AlHg2NaS4 (110) surface [C2], from the bulk band edges
functional: ML-HSE06 hybrid DFT
ionization energy: 6.42 eV

N impurity in Al at T = 450 K
functional: ML-r2SCAN meta-GGA
free energy of segregation to grain boundaries: -0.39 eV

BaPbCr2O5 [P21]
functional: ML-r²SCAN+U
estimated band gap: 1.84 eV

KTaO3/BaSnO3 heterojunction, pseudomorphic on Ba0.5Sr0.5Sn0.25Ge0.75O3(001)
functional: an ML model of a dielectric-dependent hybrid+SOC
remark: this method failed a lab check
electron barrier from the first layer into the second: -0.37 eV

MgTiIn3Sb3Mo2 [Amm2]
functional: ML-r2SCAN meta-GGA
plasma frequency: 2.02 eV

LaReO7C (100) surface [Iba2], from the bulk band edges
functional: ML-r²SCAN+rVV10
ionization energy: 8.35 eV

amorphous Zr44Ga41Si15 oxide
functional: ML-r2SCAN meta-GGA
remark: a learned potential made the glass
static dielectric constant: 14.6

NiCdLi2F6 [R3]
functional: ML-r²SCAN+U+rVV10
mean electron mass: 0.62 m_e